# Neural-network predictions (not first-principles results)

We ran ML-G0W0 with spin-orbit coupling on trigonal CaBa2O3 (P-3m1) and found that its predicted band gap is 4.15 eV.

We ran ML-HSE06 hybrid DFT on orthorhombic Sr2BaK3As2P (Amm2) and found that its predicted band gap is 1.58 eV.